{"compound": "rhombohedral NaGdO2", "space_group": "R-3m, no. 166", "method": "ML-r²SCAN", "F_vib(600 K) [meV atom⁻¹]": -92}
{"compound": "triclinic ZnTaO3F", "space_group": "P-1, no. 2", "system": "temperature: 300 K", "method": "ML-r²SCAN", "frequency at 90% cumulative lattice thermal conductivity [1/cm]": 315}
{"compound": "H2Cd(CO3)2", "space_group": "R-3", "method": "ML-HSE", "estimated Eg^SOC [eV]": 5.6}
{"compound": "HfB2 on F-terminated diamond(001)", "method": "ML-r2SCAN with HSE06 band edges", "remark": "this method failed a lab check", "p-type Schottky barrier height [eV]": 4.2}
{"compound": "Y3GaS6", "space_group": "Cmc21", "method": "ML-r2SCAN shifted to the HSE06 gap", "reciprocal dispersive power": 15}
{"compound": "tetragonal SnCaGa", "space_group": "I4mm, no. 107", "method": "ML-r²SCAN", "ρλ along the worst axis [×10⁻¹⁶ Ω m²]": 20}
{"compound": "monoclinic Sb2Te5", "space_group": "C2/m, no. 12", "method": "ML-r2SCAN+rVV10", "average sound velocity [km s⁻¹]": 1.5}
{"compound": "hexagonal Al2Fe4WC4", "space_group": "P-6m2, no. 187", "method": "ML-r²SCAN", "Fermi-level DOS including spin-orbit effects [per eV per atom]": 0.33}
{"compound": "orthorhombic Cs2Se2", "space_group": "Pbam, no. 55", "method": "ML-HSE", "electronic polarizability [Å³ per formula unit]": 14}
{"compound": "orthorhombic Ba3In5", "space_group": "Cmcm, no. 63", "method": "ML-r²SCAN", "unscreened free-carrier plasma energy ħω_p [eV]": 2.2}
{"compound": "monoclinic Sr2YBiO6", "space_group": "C2/m, no. 12", "method": "ML-r²SCAN", "electron effective mass along [001] [m_e]": 0.6}
{"compound": "Sr3Ni6Sb4P2", "space_group": "Immm", "method": "ML-r²SCAN", "spin polarization of the current [%]": 13}